Estimates, from a fitted model

Columns: ML-estimated bulk modulus [gigapascals]; ML-estimated volume per atom [Å³/atom]; ML-estimated modulus of rigidity [GPa]
W3N2 396 11.18 180
Cs0.99Sr0.01CdF3 59 17.75 28
Zr$_{0.8}$Cr$_{0.2}$Br$_{3.1}$ 12.0 31.6 7.3
Pd$_{2}$F 127 13.57 31
AuRe$_{2}$ 275 15.54 120
Nd$_{3}$Ti$_{0.8}$Sc$_{0.2}$Sb$_{5}$ 70 26.4 38
K0.38Na1.62MgSi2O6 70 12.51 42
V$_{2}$BaSi$_{9}$ 106 16.57 80
Zr$_{3}$SiC 148 16.97 100
MnBr$_{2}$O$_{6}$ 21.5 15.12 16
PtH 215 8.83 51
Ti$_{0.9}$Mn$_{0.1}$ (#194) 109 16.87 43
BeBaSi2O6 82 12.91 49
Er0.99Ce0.01 44.1 30.8 28
PbSe0.6S0.4 52 27.7 27
Ti0.74V0.26 107 16.54 32